ML estimates for materials that may not exist.

[ML-r²SCANh] VSi2O6 (P-1): static dielectric constant κ = 8.0
[ML-r²SCAN+U and PBEsol+U] Y12MnO20 (C2): static dielectric constant κ = 14.7